- SrGa2Ge2O8 (P21/c), C on O's site: ML-HSE06 (remark: further charges may be stable) (0/-1) CTL above the VBM 4.0 eV
- monoclinic DyAl₃N₄ (Cm), N_Al center: ML-r2SCAN with HSE06 band edges (remark: further charges may be stable; 4f levels left out) (0/-1) CTL above the VBM 2.3 eV
- tetragonal Li₄UO₅ (I4/m), Sm_U center: ML-r2SCAN with HSE06 band edges (remark: further charges may be stable; 4f levels left out) (0/-1) CTL above the VBM 1.1 eV
- orthorhombic Li₆NCl₃ (Ibca), N_Cl center: ML-r2SCAN with HSE06 band edges (remark: further charges may be stable) (0/-1) CTL above the VBM 1.3 eV
- monoclinic TlAl₂P₃ (Cc), Pᵢ center: ML-HSE06 (remark: further charges may be stable) (0/-1) CTL above the VBM 1.2 eV
- Na2SnO2 (Immm), Na on Sn's site: ML-HSE06 (remark: further charges may be stable) (0/-1) CTL above the VBM 0.7 eV
- orthorhombic Ba₂BiInSe₅ (Cmc2₁), Cl_Se center: ML-DD-RSH-CAM (remark: further charges may be stable) (0/-1) CTL above the VBM 2.1 eV
- rhombohedral Sr₇Zr(BO₃)₆ (R-3), Li_Sr center: ML-DD-RSH-CAM (remark: further charges may be stable) (0/-1) CTL above the VBM 2.5 eV
- BaCO3 (Pnma), F on O's site: ML-r2SCAN with HSE06 band edges (remark: further charges may be stable) (0/-1) CTL above the VBM 3.7 eV
- monoclinic Cu₂ZnGeSe₂S₂ (C2), V_S center: ML-r2SCAN with HSE06 band edges (remark: further charges may be stable) (0/-1) CTL above the VBM 1.1 eV
- monoclinic Ag₂ZnGeTe₂S₂ (C2), V_Ag center: ML-r2SCAN with HSE06 band edges (remark: further charges may be stable) (0/-1) CTL above the VBM 0.0 eV
- rhombohedral carborundum (R3m), Al_C center: ML-HSE06 (remark: further charges may be stable) (0/-1) CTL above the VBM 2.1 eV
- NiO2 (P-3m1), C on O's site: ML-r2SCAN+rVV10 with HSE06 band edges (remark: further charges may be stable) (0/-1) CTL above the VBM 1.7 eV
- Ga2Te5 (I4/m), Sb on Te's site: ML-r2SCAN+rVV10 with HSE06 band edges (remark: further charges may be stable) (0/-1) CTL above the VBM 0.4 eV
- Ca2Zn2Si3GeN8 (C2), Al on Ge's site: ML-HSE06 (remark: further charges may be stable) (0/-1) CTL above the VBM 0.5 eV
- trigonal BaMg₂As₂ (P-3m1), Cu_Mg center: ML-HSE06 (remark: further charges may be stable) (0/-1) CTL above the VBM 0.4 eV
- cubic caesium hexafluorogermanate (Fm-3m), Fᵢ center: ML-HSE06 (remark: further charges may be stable) (0/-1) CTL above the VBM 3.4 eV
- monoclinic Sr₂Ga₄Se₁₃ (P2₁/c), Cl_Se center: ML-DD-RSH-CAM (remark: further charges may be stable) (0/-1) CTL above the VBM 1.1 eV
- monoclinic C₁₄H₈AuFeN₇ (C2/m), V_Au center: ML-HSE06 (remark: further charges may be stable) (0/-1) CTL above the VBM 1.2 eV
- garnet-type Ca₃In₂Ge₃O₁₂, Fe_In center: ML-HSE06 (remark: further charges may be stable) (0/-1) CTL above the VBM 3.6 eV
- triclinic BaSrLaNbS₃O₃ (P-1), V_O center: ML-HSE06 (remark: further charges may be stable) (0/-1) CTL above the VBM 2.9 eV
- Cd4BeTe5 (R3m), Te on Be's site: ML-HSE06 (remark: further charges may be stable) (0/-1) CTL above the VBM 1.3 eV
- cubic Y₃Au₃Sb₄ (I-43d), C_Sb center: ML-r2SCAN with HSE06 band edges (remark: further charges may be stable) (0/-1) CTL above the VBM 0.3 eV
- monoclinic strontium monoaluminate (P2₁), Cu_Al center: ML-HSE06 (remark: further charges may be stable) (0/-1) CTL above the VBM 2.3 eV
- rhombohedral IrGeTe₃ (R-3), Hᵢ center: ML-DD-RSH-CAM (remark: further charges may be stable) (0/-1) CTL above the VBM 0.4 eV
- Dy2Te4SO14 (P-1), O vacancy: ML-DD-RSH-CAM (remark: further charges may be stable; 4f levels left out) (0/-1) CTL above the VBM 4.7 eV
- triclinic CuTcO₄ (P-1), Zn_Cu center: ML-r2SCAN with HSE06 band edges (remark: further charges may be stable) (0/-1) CTL above the VBM 1.8 eV
- orthorhombic Cs₂Cu₂TeS (Pmmn), V_Te center: ML-HSE06 (remark: further charges may be stable) (0/-1) CTL above the VBM 2.2 eV
- orthorhombic Na₅NiO₄ (Pbca), Al_Ni center: ML-r2SCAN with HSE06 band edges (remark: further charges may be stable) (0/-1) CTL above the VBM 2.3 eV
- orthorhombic antimony sesquioxide (Pccn), Sn_Sb center: ML-DD-RSH-CAM (remark: further charges may be stable) (0/-1) CTL above the VBM 1.3 eV
- AgIn3As2Te2 (P-4m2), Ag vacancy: ML-HSE06 (remark: further charges may be stable) (0/-1) CTL above the VBM 0.0 eV
- rhombohedral ScSbS₃ (R3m), C_Sb center: ML-r2SCAN+rVV10 with HSE06 band edges (remark: further charges may be stable) (0/-1) CTL above the VBM 0.1 eV